Estimated by a model fitted to DFT

When a Ga atom occupying a C lattice site paired with an I atom occupying a C lattice site in 3C-silicon carbide is calculated with ML-predicted HSE06 hybrid DFT, the pair binding energy (positive if bound) for EF at the VBM is -0.4 eV.
When a Hf atom occupying a Ga lattice site paired with a Be interstitial defect in gallium nitride is calculated with estimated HSE06 hybrid DFT (remark: shallow levels aren't counted), the E(3+/+) - E_VBM is 2.84 eV.
When a Be atom occupying a Hf lattice site paired with a N interstitial defect in monoclinic hafnium oxide is calculated with ML-estimated HSE06 hybrid DFT, the pair binding energy (positive if bound) for neutral pair from neutral constituents is 4.81 eV.
When an Al atom occupying a Zr lattice site paired with a K interstitial defect in HZO (Pc) (ordered alloy) is calculated with ML-HSE06 hybrid DFT (remark: shallow levels aren't counted), the E(0/2−) - E_VBM is 5.57 eV.
We ran ML-predicted HSE06 hybrid DFT on a Sc atom occupying an Al lattice site paired with a Si atom occupying an Al lattice site in corundum (alumina) (remark: shallow levels aren't counted) and found that its E_CBM - E(−/3−) is 0.36 eV.